This document contains no calculations or measurements, only machine-learned estimates of what each named method would give. Some random noise has been added.

The estimated hybrid DFT (HSE06) number for the binding energy for neutral pair from neutral constituents (isolated defects minus complex) of P on O's site next to interstitial Ti in wurtzite ZnO (P63mc) is 2.57 eV.
Note on an overlayer of W(110) on TaN-terminated Ta₂N(101̄1) with 0.20 ML of hydrogen at the buried interface (remark: not checked against measurements): work of adhesion (energy per area to part the interface into relaxed surfaces, leaving the impurity where the energy is lower) with estimated DFT (r2SCAN) is about 3.0 J/m².
Density functional theory with estimated hybrid DFT (HSE06) puts the complex binding energy for neutral pair from neutral constituents (energy released on pairing) for the ($\mathrm{Sc_{Ge}}$ + $\mathrm{Co_{i}}$) complex in zinc-blende SiGe (an ordered alloy) at 2.2 eV.
With estimated DFT (r2SCAN), the interface segregation energy (lowest-energy interface site minus semiconductor bulk site) for an interstitial hydrogen atom at the Si(001) face beneath a layer of WNi₄ (remark: an idealized interface) is about -1.61 eV.
The short answer is that the estimated hybrid DFT (HSE06) binding energy of the complex (> 0 is attractive) for neutral defects for the Zr_Ga–B_i center in beta-gallium sesquioxide (C2/m, #12) is -0.27 eV.
For the Eb (neutral pair from neutral constituents, isolated defects minus complex) of a Br–Pd defect pair (Br_Te–Pd_i) in Te1 Zn1, estimated hybrid DFT (HSE06) yields about 0.41 eV.
The value we adopt for the estimated hybrid DFT (HSE06) Eb for neutral defects (positive = bound) of a nearest-neighbor Co_{Si}–N_{Si} pair in diamond cubic Si (Fd-3m, #227) is 1.7 eV.
With exchange and correlation described by estimated DFT (r2SCAN), the separation energy per unit area (after relaxation, impurity kept on the side that minimizes the energy) for a film of TiN(001) on TiSi(210) with chlorine at 1/2 monolayer coverage at the interface (remark: not checked against measurements) is 0.66 J/m².
